compound; space group; functional; elastic constant (C33) [GPa]
Ba4Cu3Zn; Pmm2; ML-DFT-r2SCAN; 21
monoclinic Cu2AgAu2Ga2; C2/m; ML-DFT-r2SCAN; 156
trigonal BaZnMnF6; P312; ML-r2SCAN+U; 71
tetragonal AlOF; P41212; ML-DFT-r2SCAN; 344
monoclinic MgAu2Ni4; C2/m; ML-DFT-r2SCAN; 235
orthorhombic Zr2RhNi2; Immm; ML-DFT-r2SCAN; 242
rhombohedral Hg7MoAs6P8; R3; ML-r2SCAN+rVV10; 49
monoclinic NaB3O3(OH)4; C2/c; ML-DFT-r2SCAN; 64